At the ML-HSE06 hybrid DFT level, CsZn3Br7 in C2/m shows a predicted least direct gap with spin-orbit coupling of 4.24 eV.
At the ML-r2SCAN meta-GGA level, tetragonal YHf$_{2}$Zr$_{6}$Al$_{3}$ in P4mm shows a universal anisotropy index of 1.11.
At the ML-r2SCAN with HSE06 band edges level, the V$_{3}$B$_{2}$/c-BN(110) interface (remark: this method failed a lab check) shows a hole barrier of 2.73 eV.
According to ML-r2SCAN+rVV10 and r2SCAN, tetragonal In$_{2}$SiS in I-42d has a largest thickness coupling k2 of 0.47 %.
According to ML-r2SCAN meta-GGA, tetragonal Ca$_{2}$TaPt$_{3}$Si$_{4}$ in P-4m2 has a states at Fermi level with spin-orbit coupling of 0.385 per eV per atom.
At the ML-HSE06 hybrid DFT level, Li5Na3Cl8 in R-3m shows a predicted least direct gap with spin-orbit coupling of 7.05 eV.
According to ML-r2SCAN+rVV10 with HSE06 band edges, MgF$_{2}$(101)/YOF(0001) has a conduction offset (film less substrate) of 0.39 eV.
At the ML-r2SCAN meta-GGA level, tetragonal SrZn$_{2}$Ga$_{2}$ in I4/mmm shows a reflectance (dip in reflectance) of 48.2 %.
According to ML-r2SCAN meta-GGA, Cs2Cu2Si3O9 in P-1 has a magnetisation of 0.004 T.
At the ML-r2SCAN meta-GGA level, triclinic C$_{15}$Tl$_{18}$N$_{2}$Cl$_{5}$ in P-1 shows a r2SCAN gap without the coupling of 0.41 eV.
At the ML-r2SCAN+rVV10 shifted to the HSE06 gap level, trigonal Na$_{2}$Sc$_{2}$TeS$_{3}$ in P3m1 shows a birefringence at 589 nm of 0.49.
At the ML-r2SCAN meta-GGA level, Pr4Hf4AlSi11Pb6 in Fddd shows a Young's modulus of 102 GPa.
According to ML-r2SCAN meta-GGA, stannite Cu$_{2}$CdGeS$_{4}$ (at 300 kelvin) has a tunnelling percent of conductivity of 2.5.
At the ML-r2SCAN with HSE06 band edges level, a Bi substitutional on Mg ($\mathrm{Bi_{Mg}}$) in α-MgSO$_{4}$ (remark: further charges may be stable) shows a transition level below conduction band (+1/0) of 3.19 eV.
According to ML-r2SCAN meta-GGA, Sr4Pt3Ge in Pmm2 has a Young's modulus of 52 GPa.
According to ML-r2SCAN meta-GGA, cubic Cr$_{3}$Ga$_{4}$Fe$_{3}$Rh$_{14}$ in Fm-3m has a permittivity at 633 nm (ε1) of -3.7.
According to ML-r2SCAN meta-GGA, rhombohedral Sc$_{2}$Zr$_{5}$O$_{13}$ (11-20) in R3 has a filled surface states above valence top of 0.361 eV.
According to ML-r2SCAN meta-GGA, hexagonal Mg$_{2}$PdNi in P6$_{3}$/mmc has a resistivity times mean free path of 11.3 ×10⁻¹⁶ Ω m².
At the ML-r2SCAN with spin–orbit coupling level, orthorhombic GaHfF$_{7}$ in Fddd shows a conduction spin splitting of 0.0 meV.
At the ML-r2SCAN meta-GGA level, Ba3NaSr3AsO10 in P-3m1 shows a volume of 15.8 Å³/atom.
At the ML-r2SCAN meta-GGA level, tetragonal SrTiPt$_{6}$ in P4/mmm shows a cohesive energy with spin-orbit coupling of 5.29 eV/atom.
At the ML-r2SCAN meta-GGA level, MnNi5 in Cmmm shows an interband ε2 (1 eV) of 33.1.
At the ML-r2SCAN with spin–orbit coupling level, monoclinic Li$_{2}$TiSe$_{3}$ in C2/m shows a r2SCAN gap with the coupling of 0.66 eV.
At the ML-r2SCAN+U level, SrAl2TiO6 in R3 shows an elastic constant (C12) of 143 GPa.
According to ML-r2SCAN with spin–orbit coupling, monoclinic YIn$_{2}$GaSe$_{6}$ in C2/c has a conduction spin splitting coefficient α of 0.0000 eV Å.
According to ML-r2SCAN meta-GGA, orthorhombic SrIr$_{19}$Rh$_{3}$C$_{3}$ in Amm2 has an interband ε2 (2 eV) of 29.8.
At the ML-r2SCAN meta-GGA level, hexagonal TbMn$_{2}$ in P6$_{3}$/mmc shows a longitudinal sound speed of 3.83 km/s.
According to ML-r2SCAN meta-GGA, rhombohedral YNi$_{3}$Co$_{9}$ in R32 has a lowest plasma frequency of 3.62 eV.
According to ML-r2SCAN meta-GGA, Pt3Se2 in R32 has a density of 13.1 g/cm³.
At the ML-r2SCAN+U level, tetragonal MgCa$_{2}$O$_{4}$ in I4$_{1}$/a (at 300 kelvin) shows a four phonon percent of heat carrying phonons scattering of 7.3.
At the ML-r2SCAN meta-GGA level, cubic Re$_{2}$VAu in Fm-3m shows a Debye temperature of the mean phonon frequency of 300 K.
According to ML-r2SCAN meta-GGA, hexagonal Ca$_{5}$Ge$_{3}$Si in P6$_{3}$/mcm has a unscreened plasma energy of free electrons of 2.12 eV.